AsHS2 [Cc], (11-1) surface; ML-r2SCAN meta-GGA; surface formation energy: 0.09 J/m^2
Si0.6Bi0.4O1.8 glass; ML-r2SCAN with HSE06's shift (remark: a learned potential made the glass; this method failed a lab check); estimated Tauc gap: 4.30 eV
BaMo2TeO6 [C2/c]; ML-r2SCAN meta-GGA; hole mass: 2.75 mₑ
rhombohedral Zn3Tm (10-14) [R-3m, no. 166]; ML-r2SCAN meta-GGA; surface formation energy: 1.39 J/m^2
Nb0.44Ti0.35Sc0.15Zr0.06O2.15 glass; ML-r2SCAN+rVV10 (remark: a learned potential made the glass); density (d): 4.36 g/cm^3
tetragonal Hf4Y4O5N4I6 [P-4m2, no. 115]; ML-r2SCAN+rVV10; bulk modulus B: 48.4 GPa
Zr2Si3 [Pmmn], (021) surface; ML-r2SCAN+rVV10; WF: 4.35 eV
Mn in Cu at 700 K; ML-r2SCAN meta-GGA; free energy change per solute atom on segregation from the bulk to grain boundaries: -0.23 eV
Ag3Cu3P2S8 [P1], Sr on Ag's site; an ML model of the study of a defect (r2SCAN, against HSE06's band edges) (remark: further charges may be stable); defect formation energy E_f (EF at midgap, most favorable chemical potentials): 1.83 eV
cubic copper [Im-3m, no. 229], dilute Pd dopant; ML-r2SCAN meta-GGA; solution energy relative to the elemental solute: -0.33 eV
trigonal Cu4AsP4 (01-12) [P-3m1, no. 164]; ML-r2SCAN meta-GGA; WF: 4.93 eV
amorphous Al47B34Si19 oxynitride with 22% N; ML-r2SCAN+rVV10 (remark: a learned potential made the glass); density (d): 2.63 g/cm^3
Li3V(SO4)3 [P-1]; ML-r2SCAN meta-GGA; electron effective mass m*: 27.3 mₑ
silicon aluminum oxynitride glass (Al/(Si+Al) = 0.44, N/(N+O) = 0.08); an ML model of a learned potential; mass per unit volume: 2.53 g/cm^3
P63/m PrBr3(10-11) on F-43m BAs(110); ML-r2SCAN+rVV10 with HSE06 band edges (remark: 4f levels left out); valence-band offset (PrBr3 minus BAs): -2.36 eV
tetragonal ZnLaPO [P4/nmm, no. 129], nitrogen on the oxygen site; ML-DD-RSH-CAM (remark: further charges may be stable); (0/1-) acceptor level above the valence band: 0.02 eV